Estimated by a model fitted to DFT

3C-SiC, Sb on the C sublattice and O at a site normally held by C on neighbouring sites by surrogate HSE06 => binding energy at E_F = the conduction band's bottom 1.25 eV
wurtzite ZnO in P63mc, In on Zn's site next to Mo on Zn's site by surrogate HSE06 => energy lowering upon pairing, In_Zn(+1) + Mo_Zn(+1) → In_Zn–Mo_Zn(+2) -0.41 eV
β-Ga2O3, interstitial K atom paired with substitutional Ge on the Ga site at nearest-neighbour distance by ML-predicted HSE06 => binding energy (attraction positive) for Ge_Ga(+1) + K_i(+1) + 2 e⁻ → Ge_Ga–K_i(0) -0.17 eV
HfZrO4 in Pc, Sb at a Zr site beside Sb at a Hf site, an ordered alloy by ML-HSE06 (remark: shallow levels aren't counted) => +2/0 level relative to the VBM 3.73 eV
C-type Sc2O3, Si-on-Sc substitution next to one Be atom in place of a host Sc atom by surrogate HSE06 (remark: shallow levels aren't counted) => (0/-2) level measured from the valence band maximum 5.12 eV
silicon, complex of Pd in place of one Si atom and a Cr interstitial by ML-HSE06 => charge-conserving binding energy for Pd_Si(0) + Cr_i(+1) → Pd_Si–Cr_i(+1) 0.86 eV
zircon-type ZrSiO4, Mg_Si-Re_Si pair by estimated HSE06 => binding energy for all-neutral constituents 5.76 eV
In2O3 in Ia-3, Fe_i^+4, bixbyite by ML-HSE06 => migration enthalpy 1.09 eV
α-quartz SiO2 in P3221, P on the Si sublattice adjacent to an extra Si atom between lattice sites by surrogate HSE06 (remark: shallow levels aren't counted) => ε(-1/-2) above the valence band maximum 7.64 eV
alpha-Al2O3, complex of Ta substituting for Al and the Re_Al substitutional defect at nearest-neighbour separation by estimated HSE06 => binding energy (attraction positive) for Re_Al(+3) + Ta_Al(+2) → Re_Al–Ta_Al(+5) -2.18 eV
zinc-blende ZnTe, one Zn atom in an interstitial position immediately neighbouring one F atom in an interstitial position by ML-predicted HSE06 => binding energy with pair and constituents neutral 1.57 eV
TiO2, vacancy-assisted Re on Ti sites (with V_Ti), q = -3, anatase by ML-predicted r2SCAN => long-range migration barrier 2.87 eV
diamond-cubic Ge in Fd-3m, nearest-neighbor pair of a Sb_Ge substitution and B on the Ge site by surrogate HSE06 => neutral complex dissociation energy 1.09 eV
monoclinic ZrO2, Y at a Zr site next to a Cr_i interstitial by surrogate HSE06 => energy gain upon Y_Zr(-1) + Cr_i(-1) → Y_Zr–Cr_i(-2) 0.02 eV
wurtzite GaN, iron atom occupying a gallium site beside a silver atom occupying a gallium site by ML-HSE06 (remark: shallow levels aren't counted) => +1/0 ionization level above the VBM 0.2 eV
ZnSe, C(i), q = +2, zinc-blende by estimated r2SCAN => migration barrier 0.99 eV
BN, +3 state of La(i), hexagonal by ML-r2SCAN => hopping barrier for long-range diffusion 0.81 eV
monoclinic HfO2 in P21/c, nearest-neighbour configuration of the Te_O substitutional defect and the Mo_Hf substitutional defect by ML-predicted HSE06 => binding energy (positive if they attract) (Fermi level at mid-gap) 0.73 eV
zinc-blende GaP in F-43m, Mo on Ga's site next to interstitial vanadium (V, which isn't a vacancy) by surrogate HSE (remark: shallow levels aren't counted) => transition level above valence band (+3/+2) 0 eV
wurtzite AlN in P63mc, Mn_Al-Y_Al pair by ML-estimated HSE06 => binding energy (positive if they attract) (Fermi level at mid-gap) 0.06 eV
rutile GeO2, N interstitial beside a H atom at an interstitial site by ML-HSE06 => binding energy (Fermi level at mid-gap) 1.11 eV
GaSb in F-43m, P_i carrying total charge 0, zinc-blende by ML-r2SCAN => rate-limiting migration barrier 0.5 eV
CuAu-I ordered InGaAs2 in P-4m2, Mg in place of one In atom paired with a Zn atom occupying an In site, an ordered alloy by ML-HSE06 (remark: shallow levels aren't counted) => transition level below conduction band (-1/-2) 0.46 eV
zinc-blende GaAs, 1NN complex of the Ti_Ga substitutional defect with one In atom in place of a host Ga atom by ML-estimated HSE06 => binding energy (attraction positive) for In_Ga(0) + Ti_Ga(0) → In_Ga–Ti_Ga(0) 0.02 eV
bixbyite Y2O3, extra, interstitial hydrogen atom beside lithium replacing an yttrium atom by surrogate HSE06 (remark: shallow levels aren't counted) => -1/-3 charge-state transition energy above the VBM 4.37 eV